Output of a DFT surrogate.

We ran ML-HSE06 on LaLuV2O8 (P-3m1) and found that its predicted bandgap energy is 4.86 eV.
When a (331)-oriented surface of H1 La2 Pd6 (Fm-3m) is calculated with ML-r²SCAN, the work function is 3.51 eV.
When In1 K1 O8 Se2 (P-3) is calculated with ML-r²SCAN, the hole mass is 4.6 m₀.
When amorphous Ti70Ta30 oxide is calculated with ML-r²SCAN+rVV10 (remark: a learned potential made the glass), the density ρ is 5.34 g/cm3.